Properties predicted by machine learning (not first-principles results):

Calculations on P63/mmc TaS2(0001) on Cc Cu2GeS3(010), fit 2 with ML-r2SCAN+rVV10 with HSE06 band edges (remark: this method failed a lab check) yield an n-type barrier height of 0.7 eV.

Calculations on the Rh(111) [Fm$\bar{3}$m]/MgB$_{4}$(100) [Pnma] interface with ML-r2SCAN+rVV10 with HSE06 band edges (remark: this method failed a lab check) yield an n-type barrier height of 1.1 eV.

With ML-r2SCAN+rVV10 with HSE06 band edges, we obtain for Fm-3m Pd(100) on P63/mmc MgMoN2(10-10), fit 2 (remark: this method failed a lab check) an n-type barrier height of 1.6 eV.

With ML-r2SCAN+rVV10 with HSE06 band edges, we obtain for the Nb$_{3}$Te$_{4}$(10$\bar{1}$0) [P6$_{3}$/m]/6H SiC(0001)B interface (remark: this method failed a lab check) an n-type barrier height of 1.2 eV.

Calculations on the Pd$_{3}$Sn(100) [Pm$\bar{3}$m]/SrS(100) [Fm$\bar{3}$m] interface with ML-r2SCAN+rVV10 with HSE06 band edges (remark: this method failed a lab check) yield an n-type barrier height of 1.2 eV.

With ML-r2SCAN+rVV10 with HSE06 band edges, we obtain for the CoGe(001) [C2/m]/Ba$_{2}$MgWO$_{6}$(100) [Fm$\bar{3}$m] interface (remark: this method failed a lab check) an n-type barrier height of 1.0 eV.

With ML-r2SCAN+rVV10 with HSE06 band edges, we obtain for the VB(010) [Cmcm]/ZnO(10$\bar{1}$0) [P6$_{3}$mc] interface (remark: this method failed a lab check) an n-type barrier height of -0.1 eV.

Calculations on I-4 Zr3Te(100) on P42/nmc HfO2(001) with ML-r2SCAN+rVV10 with HSE06 band edges (remark: this method failed a lab check) yield an n-type barrier height of 1.3 eV.

Calculations on the TiGa$_{3}$(112) [I4/mmm]/P$_{2}$O$_{5}$(100) [Pnma] interface with ML-r2SCAN+rVV10 with HSE06 band edges (remark: this method failed a lab check) yield an n-type barrier height of 0.7 eV.

With ML-r2SCAN+rVV10 with HSE06 band edges, we obtain for the Ni$_{3}$Se$_{2}$(10$\bar{1}$1) [R32]/MgAs$_{4}$(101) [P4$_{1}$2$_{1}$2] interface (remark: this method failed a lab check) an n-type barrier height of 0.8 eV.

Calculations on the SrHg(100) [Pm$\bar{3}$m]/CdS(10$\bar{1}$0) [P6$_{3}$mc] interface, lattice match 4 with ML-r2SCAN+rVV10 with HSE06 band edges (remark: this method failed a lab check) yield an n-type barrier height of -0.1 eV.

With ML-r2SCAN+rVV10 with HSE06 band edges, we obtain for the Cu$_{3}$Sn(100) [Pmmn]/AlPO$_{4}$(0001) [P3$_{1}$21] interface (remark: this method failed a lab check) an n-type barrier height of 3.6 eV.

With ML-r2SCAN+rVV10 with HSE06 band edges, we obtain for the MoO$_{2}$(001) [P4$_{2}$/mnm]/ZnAs(100) [Pbca] interface (remark: this method failed a lab check) an n-type barrier height of 0.7 eV.

With ML-r2SCAN+rVV10 with HSE06 band edges, we obtain for P4/mmm MnPt(101) on Immm Sr2PdO3(001) (remark: this method failed a lab check) an n-type barrier height of 0.6 eV.

With ML-r2SCAN+rVV10 with HSE06 band edges, we obtain for the AcH$_{2}$(110) [Fm$\bar{3}$m]/Cu$_{2}$HgSiTe$_{4}$(001) [I$\bar{4}$2m] interface (remark: this method failed a lab check) an n-type barrier height of 0.2 eV.

With ML-r2SCAN+rVV10 with HSE06 band edges, we obtain for the NiAs(10$\bar{1}$0) [P6$_{3}$/mmc]/HfSe$_{3}$(101) [P2$_{1}$/m] interface (remark: this method failed a lab check) an n-type barrier height of 0.7 eV.

Calculations on the TaN(100) [Fm$\bar{3}$m]/GeAsSe(001) [Pnna] interface with ML-r2SCAN+rVV10 with HSE06 band edges (remark: this method failed a lab check) yield an n-type barrier height of 0.9 eV.

Calculations on P4/mmm FePt(101) on Pnma Ca3SiO(100) with ML-r2SCAN+rVV10 with HSE06 band edges (remark: this method failed a lab check) yield an n-type barrier height of 0.8 eV.

With ML-r2SCAN+rVV10 with HSE06 band edges, we obtain for the Cu$_{6}$Sn$_{5}$(100) [C2/c]/GaAs(110) [F$\bar{4}$3m] interface (remark: this method failed a lab check) an n-type barrier height of 0.8 eV.

With ML-r2SCAN+rVV10 with HSE06 band edges, we obtain for I4/mmm ZrAl3(001) on C2/m Lu2Si2O7(110) (remark: this method failed a lab check) an n-type barrier height of 1.6 eV.

With ML-r2SCAN+rVV10 with HSE06 band edges, we obtain for the PdSi(011) [Pnma]/Sr$_{3}$Ti$_{2}$O$_{7}$(001) [I4/mmm] interface (remark: this method failed a lab check) an n-type barrier height of 0.1 eV.

Calculations on the Sc$_{3}$InN(100) [Pm$\bar{3}$m]/Rb$_{2}$TeCl$_{6}$(100) [Fm$\bar{3}$m] interface with ML-r2SCAN+rVV10 with HSE06 band edges (remark: this method failed a lab check) yield an n-type barrier height of 0.9 eV.

With ML-r2SCAN+rVV10 with HSE06 band edges, we obtain for Pm-3m LaPd3(100) on Pnma SrHfO3(001) (remark: this method failed a lab check) an n-type barrier height of 1.9 eV.

With ML-r2SCAN+rVV10 with HSE06 band edges, we obtain for the Sc$_{5}$Ge$_{3}$(0001) [P6$_{3}$/mcm]/GeTe(11$\bar{2}$0) [R3m] interface (remark: this method failed a lab check) an n-type barrier height of 0.5 eV.